KZn3Ge2F15 (C2/c) by ML-r2SCAN+SOC -> valence-band spin splitting Δ_v 0.00 meV
LiYS2 (P21/c) by ML-r2SCAN+SOC -> valence-band spin splitting Δ_v 0.00 meV
barium lanthanum fluoride BaLa2F8 (I-42m, No. 121) by ML-r2SCAN+SOC -> valence-band spin splitting Δ_v 1.63 meV
cesium thallium titanium oxide CsTlTiO3 (Cmcm, No. 63) by ML-r2SCAN+SOC -> valence-band spin splitting Δ_v 0.00 meV
Zn3MnO4 (Pmn21) by ML-r2SCAN+SOC -> valence-band spin splitting Δ_v 0.02 meV
Na7N2H (R-3m) by ML-r2SCAN+SOC -> valence-band spin splitting Δ_v 0.00 meV
Sr6N3ClF2 (P-3m1) by ML-r2SCAN+SOC -> valence-band spin splitting Δ_v 0.00 meV
strontium magnesium iron hydride SrMg2FeH8 (P-3m1, No. 164) by ML-r2SCAN+SOC -> valence-band spin splitting Δ_v 0.00 meV